{"formula": "Rb2MoO4 (rubidium molybdenum oxide)", "sg": "C2/m", "xc": "ML-DFT (r2SCAN)", "static dielectric constant": 6.33}
{"formula": "Pr2Cd2GeO7", "sg": "P-421m", "xc": "ML-DFT (r2SCAN)", "static dielectric constant": 13.6}
{"formula": "Pr2Al14Cd7TeO34", "sg": "R-3m", "xc": "ML-DFT (r2SCAN)", "static dielectric constant": 14.3}
{"formula": "AgScO2 (silver scandium oxide)", "sg": "P6_3/mmc", "xc": "ML-DFT (r2SCAN)", "static dielectric constant": 12.1}
{"formula": "Cu(CH3)Br", "sg": "P2_1/m", "xc": "ML-r2SCAN and r2SCAN+rVV10", "static dielectric constant": 4.80}
{"formula": "V7CdFe4O16", "sg": "P1", "xc": "ML-r2SCAN+U, with HSE06's ε∞", "static dielectric constant": 16.1}
{"formula": "Sr2Eu(AsO4)2", "sg": "R-3m", "xc": "ML-r2SCAN+rVV10, with HSE06's ε∞", "static dielectric constant": 15.8}
{"formula": "MnS (manganese sulfide)", "sg": "F-43m", "xc": "ML-r2SCANh", "static dielectric constant": 7.7}
{"formula": "RaCa2(PO4)2", "sg": "R-3", "xc": "ML-DFT (r2SCAN)", "static dielectric constant": 12.3}
{"formula": "Ba3Ra3Zr2S10 (barium radium zirconium sulfide)", "sg": "P4/mmm", "xc": "ML-r2SCAN+rVV10 and PBEsol+U", "static dielectric constant": 36.1}
{"formula": "SrGaPaO5 (strontium gallium protactinium oxide)", "sg": "C2/c", "xc": "ML-DFT (r2SCAN)", "static dielectric constant": 15.3}
{"formula": "BaNa2Y2GeS7", "sg": "R3", "xc": "ML-hybrid DFT (HSE06)", "static dielectric constant": 13.2}
{"formula": "Rb2WO4 (rubidium tungsten oxide)", "sg": "Pnma", "xc": "ML-DFT (r2SCAN)", "static dielectric constant": 6.35}
{"formula": "ZnAl2P2S", "sg": "Imm2", "xc": "ML-DFT (r2SCAN)", "static dielectric constant": 9.4}
{"formula": "TlInGa2Te7 (thallium indium gallium telluride)", "sg": "Fmm2", "xc": "ML-r2SCAN and r2SCAN+rVV10", "static dielectric constant": 26.6}
{"formula": "RbGdBr3 (rubidium gadolinium bromide)", "sg": "C2/m", "xc": "ML-r2SCAN+U+rVV10 and HSE06", "static dielectric constant": 7.5}
{"formula": "Sr3Fe2Si3O12", "sg": "Ia-3d", "xc": "ML-r2SCAN, with HSE06's ε∞", "static dielectric constant": 11.4}
{"formula": "Cu3Rh2IrO6", "sg": "C2/m", "xc": "ML-r2SCAN and HSE06", "static dielectric constant": 9.6}
{"formula": "CsGeB3O7", "sg": "Fm-3m", "xc": "ML-PBEsol+U", "static dielectric constant": 8.0}
{"formula": "LaGaFe2O6 (lanthanum gallium iron oxide)", "sg": "R3", "xc": "ML-r2SCAN+U, with HSE06's ε∞", "static dielectric constant": 27.5}
{"formula": "Ag2MgGeO4", "sg": "I-4", "xc": "ML-r2SCANh", "static dielectric constant": 9.1}
{"formula": "CuNi2Ge4O12", "sg": "P-1", "xc": "ML-r2SCAN+U and HSE06", "static dielectric constant": 9.2}
{"formula": "SrZnV2O7 (strontium zinc vanadium oxide)", "sg": "P2_1/c", "xc": "ML-DFT (r2SCAN)", "static dielectric constant": 10.1}
{"formula": "FrSb3S5", "sg": "P2_1/c", "xc": "ML-r2SCAN+rVV10", "static dielectric constant": 26.2}
{"formula": "Ba2Hg6ZrTi7Se24", "sg": "R3", "xc": "ML-r2SCANh", "static dielectric constant": 33.6}
{"formula": "MnTiO3 (manganese titanium oxide)", "sg": "R-3", "xc": "ML-DFT (r2SCAN)", "static dielectric constant": 23.3}
{"formula": "Be3NiTa2O9 (beryllium nickel tantalum oxide)", "sg": "P-3m1", "xc": "ML-r2SCAN+U and HSE06", "static dielectric constant": 16.6}
{"formula": "Hf2SbAs3O12F4", "sg": "P-3m1", "xc": "ML-r2SCAN and r2SCAN+rVV10", "static dielectric constant": 8.5}
{"formula": "NbOBr3", "sg": "P-42_1m", "xc": "ML-hybrid DFT (HSE06)", "static dielectric constant": 8.0}
{"formula": "MnZn8Fe7Bi16O48", "sg": "P-1", "xc": "ML-r2SCAN+U and HSE06", "static dielectric constant": 37.7}
{"formula": "NaAlGeSe4", "sg": "R-3m", "xc": "ML-r2SCAN and r2SCAN+rVV10", "static dielectric constant": 8.9}
{"formula": "TmCuSeS", "sg": "I4/mcm", "xc": "ML-r2SCAN and HSE06", "static dielectric constant": 18.6}